Values estimated by a neural network for known or invented materials (not simulated directly)

[ML-r2SCAN] Na6MgF8 (space group P-1): optical dielectric constant = 1.9